Estimates, from a fitted model

compound | ML-estimated Debye temperature [K]
nickel monocarbide (space group #187) is 537
Mo$_{0.94}$Pt$_{0.06}$Br$_3$ (space group #59) is 134
CdSn$_3$F$_8$ is 200
HfTa$_2$ (space group #194) is 196
HoOs$_2$ is 270
TaNbBrN$_3$ is 306
MgCo$_5$S$_8$ is 429
Zr$_2$P$_5$ is 488